In place of calculations or measurements, all entries below give a machine-learned model's estimate of what the named method would yield. Some random noise has been added.

Within ML-estimated HSE06, the neutral-state binding energy for a single Ti interstitial directly beside the Ni-on-Ge substitution in germanium comes to about 2.3 eV.
According to ML-estimated HSE06, the complex binding energy (sum of the two neutral formation energies minus that of the neutral pair) for the S interstitial immediately neighbouring a single Mo atom replacing W in WSe2 (P63/mmc) equals 0.7 eV.
The ML-estimated HSE06 functional places the pair dissociation energy (energy needed to split the neutral pair into isolated neutral defects) for the Bi-on-As substitution next to an empty Al lattice site in zinc-blende AlAs at about 1.7 eV.
The ML-estimated r2SCAN functional places the dopant segregation energy (positive if the dopant prefers the semiconductor interior to every interface site) for N on the Ge sublattice at an interface site in the CuZn (relaxed from COD 9008814)/Ge(001) stack (remark: an idealized interface) at -1.6 eV.
What does ML-estimated r2SCAN give for the segregation energy (dopant energy at the best interface site minus that inside the semiconductor) of substitutional In on the Ge site at the interface of ZrSi on Ge(111) (remark: an idealized interface)? -0.88 eV.
Question: For a single Zr atom replacing Ge adjacent to one N atom in an interstitial position in SiGe, ordered as zinc blende (the real alloy is random) (remark: all defects neutral), what is the pair binding energy in ML-estimated HSE06? Answer: about 2.8 eV.
Property: pairing energy (isolated neutral defects minus neutral pair, positive if bound); system: Pd on the Si sublattice and vanadium at an interstitial site on neighbouring sites in SiGe; ML-estimated HSE06 value: about 1.9 eV.
The bulk-to-interface segregation energy obtained with ML-estimated r2SCAN for amorphous SiO1.22N0.52 on Si(001) with the Na interstitial at the interface (remark: an idealized interface; a learned potential made the glass) is -3.1 eV.
Result for one Na atom in place of a host W atom and substitutional P on the S site on neighbouring sites in monolayer WS2, ML-estimated HSE06 level, pair dissociation energy (energy needed to split the neutral pair into isolated neutral defects): 0.4 eV.
The short answer is that the ML-estimated HSE06 pair binding energy (neutral charge states, negative if unbound) for the nearest-neighbour pair of interstitial Ti and Sr on the Si sublattice in 4H-SiC is 3.6 eV.
Estimated dopant segregation energy (positive if the dopant prefers the semiconductor interior to every interface site) for interstitial Zr at the junction of IrO2 (rutile type) and Ge(001) (remark: an idealized interface) (ML-estimated r2SCAN): -6.30 eV.
We report the ML-estimated r2SCAN segregation energy (best interface site versus semiconductor bulk, negative values favour pile-up) for Mo on Si(001) with interstitial O at the interface (remark: an idealized interface) as about -0.46 eV.
Based on ML-estimated HSE06, the neutral complex binding energy for the 1NN complex of the Pd interstitial with Nb at an interstitial site in GeO2 (P3121) is estimated at about 2.54 eV.
The value we adopt for the ML-estimated r2SCAN segregation energy (dopant energy at the best interface site minus that inside the semiconductor) of an extra Zn atom between lattice sites located at the Ge(111)/Tl boundary (remark: an idealized interface) is -1.6 eV.
[ML-estimated HSE06] The interstitial binding energy (relative to the existing neutral cluster and a distant neutral interstitial, positive if bound) for the complex formed when an extra O atom between lattice sites joins the AsV complex in Ge (Fd-3m) is about 1.62 eV.
For Al substituting for Si at the junction of Sc2Pt and Si(001) (remark: an idealized interface), ML-estimated r2SCAN gives the energy of segregation (dopant at the optimal interface site minus dopant in the semiconductor) as about -1.3 eV.
